Approximate values from a learned model for materials that may not exist

Calculations on the Sr-Ba-Ga compound SrBaGa [Cmcm, orthorhombic] with ML-r²SCAN yield a predicted E_g of 0.0 eV.
With ML-r²SCAN, we obtain for the a-ZrO2/crystalline HfNbN2 interface (remark: a learned potential made the glass) an unrelaxed work of separation of 1.8 J/m^2.